Machine-learning estimates, not calculations

crystal & functional & remark & work of separation [J m⁻²] \\
\hline
lanthanum monoselenide (100)/diplatinum silicide (100) junction & ML-estimated r2SCAN+rVV10 & - & 2.3 \\
magnesium(10$\bar{1}$0)/AlInN$_2$(010) [wurtzite (10-10)] junction & ML-estimated r2SCAN+rVV10 & this method failed a lab check: work of separation & 2.5 \\
protactinium nitride (111)/aluminum(110) junction & ML-estimated r2SCAN+rVV10 & - & 2.8 \\
nickel nitride (10$\bar{1}$1)/Li$_2$PdO$_2$(001) junction & ML-estimated r2SCAN+rVV10 & this method failed a lab check: work of separation & 1.6 \\
strontium orthotitanate (001)/Bi$_2$OS$_2$(001) junction & ML-estimated r2SCAN+rVV10 & - & 0.8 \\
magnesium(0001)/FeSi-type cobalt monosilicide (001) interface & ML-estimated r2SCAN+rVV10 & this method has passed no lab check, and failed one on pairs that react & 2.2 \\
Nb$_3$S$_4$(10$\bar{1}$0)/lead sesquioxide (10$\bar{1}$) junction & ML-estimated r2SCAN+rVV10 & this method failed a lab check: work of separation & 2.7 \\
LuPd(110)/trimolybdenum silicide (100) junction & ML-estimated r2SCAN+rVV10 & - & 3.4 \\
cesium oxide (10$\bar{1}$4)/potassium selenide (110) junction & ML-estimated r2SCAN+rVV10 & - & 0.4 \\
F-43m HoNiSb(110) on Pca21 PtGeSe(010) & ML-estimated r2SCAN+rVV10 & - & 1.5 \\
Pd$_7$Se$_4$(010)/strontium oxide (100) junction & ML-estimated r2SCAN+rVV10 & this method failed a lab check: work of separation & 1 \\
orthorhombic barium titanate (100)/zinc chromite (100) junction & ML-estimated r2SCAN+rVV10 & - & 2.1 \\